{"compound": "CdGaPO", "space_group": "R3m, no. 160", "system": "T/K = 300", "method": "ML-r2SCAN+rVV10", "isochoric heat capacity [MJ/(m³ K)]": 2.0}
{"compound": "CaScW2N3", "space_group": "Cm, no. 8", "method": "ML-r2SCAN", "reflectance (650 nm) [%]": 44}